Approximate values: calculated results with some random noise added.

For the Eb for EF at midgap (> 0 is attractive) for Sn on Hf's site next to Sn on Hf's site in monoclinic HfO2 (P21/c), the approximate HSE value is 0.1 eV.
[approximate r²SCAN] The energy barrier for migration within the (0 0 1) plane for C diffusing interstitially in hexagonal boron nitride (charge state 0, unpaired electrons: 2) is about 0.76 eV.
The predicted ΔE relative to the closest pair (lowest found, q = -2, d = 4.68 Å) for P on Se's site next to P on Se's site in 2H-WSe2 (P63/mmc) (remark: P_Se–P_Se(-2) has its parts in two layers), using approximate r²SCAN, is 0.38 eV.
In the case of Be in place of Si at the interface of GaP on Si(001) (1.69×10¹⁴ per cm²), the impurity energy at the interface relative to the Si interior from approximate HSE is about -1.2 eV.
